Calculated results with some random noise added

{"formula": "zincblende SiC", "case": "vacancy–Al defect pair (V_Si–Al_Si)", "xc": "approximate HSE06 hybrid DFT", "remark": "Al_Si–v_Si can rearrange into a lower defect; v_Si can rearrange into a lower defect", "E_bind (isolated defects minus complex) for Al_Si[-] + V_Si[-] -> (Al_Si–V_Si)[2-] [eV]": -0.67}